Surrogate-model predictions for possibly hypothetical materials

Within ML-r2SCAN, scandium oxyfluoride in Fddd is found to have an elastic stiffness constant C11 of 262 GPa.
Zn2PdO4 in R-3 was studied in ML-r2SCAN, where its constant-volume specific heat (Cv, 298 K) equals 0.441 kJ/(kg K).
Ce12MgGa12Ag7 in C2/m was studied in ML-r2SCAN, where its reflectance at a wavelength of 550 nm equals 54.6 %.
Within ML-r2SCAN, LaCaAuGa3 in Fmmm is found to have a hyperbolic spectral bandwidth Δ(ħω) of 0.000 eV.
Ge3C3Tl2 in P-1 was studied in ML-r2SCAN+rVV10, where its magnetic moment equals 0.000 μB per atom.
Sr3Cu2Si3 in Ama2 was studied in ML-r2SCAN, where its ħω of the lowest plasmon equals 12.3 eV.
Within ML-HSE06 + spin-orbit coupling, a GaAs/InGaAs (In content 18.75%) heterostructure, pseudomorphic on GaP(001) is found to have an estimated band gap Eg of GaAs of 1.42 eV.
Within ML-r2SCAN+rVV10, amorphous Si0.74Na0.14P0.06Ge0.06Ox (remark: a learned potential made the glass) is found to have an average bond length of 1.766 angstrom.
Within ML-r2SCAN, Sr3AlVReO9 in P3m1 is found to have an atomization energy per atom of 6.03 eV/atom.
Ce2PON in P3m1 was studied in ML-HSE06, where its estimated Eg (with SOC) equals 1.34 eV.
Na2CoF4 in C2/m was studied in ML-r2SCAN+U, where its atomic volume equals 12.7 Å³ per atom.
Within ML-r2SCAN, Ca4La8Al15Pt6 in Immm is found to have a lowest bare plasma energy over all polarisations of 1.50 eV.
Within ML-r2SCAN+rVV10, Y8Si3SbTe4 in R-3m is found to have an unscreened Drude plasma energy of 2.76 eV.
Within ML-r2SCAN, SrInGaAg in R-3m is found to have an imaginary part of the interband dielectric function at 2 eV of 18.6.
Within ML-r2SCAN, Ca2AgZn4Ge3 in P-4m2 is found to have an imaginary part of the interband dielectric function at 0.75 eV of 19.1.
YFe2O5 in P31c (at 300 K) was studied in ML-r2SCAN+U, where its frequency at 90% cumulative lattice thermal conductivity equals 177 1/cm.
Within ML-r2SCAN, Y2ScAl14Sn2 in R-3 is found to have an elastic stiffness constant C12 of 53 GPa.
SrAu2O4(112) deposited on ZrSi2(010), fit 3 was studied in ML-r2SCAN+rVV10, where its smallest cross-interface atomic separation equals 1.86 angstrom.
Within ML-r2SCAN+rVV10, Na2PrZnSbTe5 in P-1 (remark: 4f levels left out) is found to have an estimated minimum vertical gap between the valence and conduction bands of 1.40 eV.
BaCd2Sb2 in I41/amd was studied in ML-r2SCAN, where its polaron mass for electrons equals 0.262 m0.
Within ML-r2SCAN, NiMgAg4 in C2/m is found to have an elastic stiffness constant C66 of 47.6 GPa.
Within ML-r2SCAN+rVV10, TiCu3Sn4AsP5 in P4/m is found to have a reflectance at a wavelength of 450 nm of 52.2 %.
Within ML-HSE06, ordered Mg2Si0.75Ge0.25 in Pm-3m is found to have an estimated minimum vertical gap between the valence and conduction bands of 0.94 eV.
Within ML-r2SCAN, BaSr6Zn in C2/m is found to have a universal anisotropy index A^U of 1.42.